a-ZrO₂–HfSr interface, with 7 interfacial O atoms per nm²
functional: ML-r2SCAN
remark: a learned potential made the glass; this method failed a lab check
EWF: 3.49 eV